Cs2Mg2Te3 (C2/m), tellurium vacancy by ML-r2SCAN+rVV10 with HSE06 band edges (remark: further charges may be stable) -> transition level ε(0/−1) measured from the VBM 2.68 eV
(001)-oriented HfNb2S surface (P4/nmm) by ML-r2SCAN+D4 -> electron work function 3.82 eV